Machine-learning estimates, not calculations

{"formula": "R-3m CuCrO2(1-102) on F-43m YPtSb(100)", "xc": "ML-predicted r2SCAN+rVV10", "work of separation [J/m²]": 1.14}
{"formula": "HfSiS(001)/Sm(0001) junction", "xc": "ML-predicted r2SCAN+rVV10", "work of separation [J/m²]": 1.89}
{"formula": "Ta4AlC3(0001)/AlN(0001)A junction", "xc": "ML-predicted r2SCAN+rVV10", "remark": "this method failed a lab check: work of separation", "work of separation [J/m²]": 4.21}
{"formula": "Cu(111)/PdS(101) junction", "xc": "ML-predicted r2SCAN+rVV10", "remark": "this method failed a lab check: work of separation", "work of separation [J/m²]": 1.91}
{"formula": "Ni(001) on Sr-ended SrZrO3(010) (orthorhombic perovskite structure)", "xc": "ML-predicted r2SCAN+rVV10", "remark": "this method failed a lab check: a work of adhesion's change between two substrates", "work of separation [J/m²]": 1.45}
{"formula": "BaNbO3(100)/HfSi2(010) junction", "xc": "ML-predicted r2SCAN+rVV10", "work of separation [J/m²]": 2.24}
{"formula": "AlB2(10-12)/Mo3Al2C(100) junction", "xc": "ML-predicted r2SCAN+rVV10", "work of separation [J/m²]": 3.41}
{"formula": "Mg2GeO4(110)/ZnSe(110) junction", "xc": "ML-predicted r2SCAN+rVV10", "work of separation [J/m²]": 1.39}
{"formula": "Fd-3m MgSc2S4(100) on Fm-3m MgS(100)", "xc": "ML-predicted r2SCAN+rVV10", "work of separation [J/m²]": 0.65}
{"formula": "Fm-3m CdF2(110) on R-3m LiCoO2(10-14)", "xc": "ML-predicted r2SCAN+rVV10", "work of separation [J/m²]": 1.38}
{"formula": "NbSi2(0001)/Ti2GaN(0001) junction", "xc": "ML-predicted r2SCAN+rVV10", "work of separation [J/m²]": 4.9}
{"formula": "ZrSi2(001)/Bi2Ti4O11(100) junction", "xc": "ML-predicted r2SCAN+rVV10", "remark": "this method failed a lab check: work of separation", "work of separation [J/m²]": 0.95}